Approximate values from a learned model

| crystal | space group | theory | electronic contribution to the dielectric constant |
|---|---|---|---|
| ordered Ta<sub>0.5</sub>Nb<sub>0.5</sub>F<sub>3</sub> | #31 | ML-HSE06 hybrid DFT | 3.0 |